A fitted model's guesses for possibly hypothetical materials (not first-principles results).

Task: estimate the ML-r²SCAN+rVV10 result for SrZrO$_3$ (100) [Pm-3m] covered by CdS (100) [F-43m] (remark: this method failed a lab check).
Answer: work of interfacial separation 1.11 J/m²

Task: estimate the ML-HSE06 hybrid DFT result for magnesium chromate(VI) (#186).
Answer: estimated E$_g$ 3.89 eV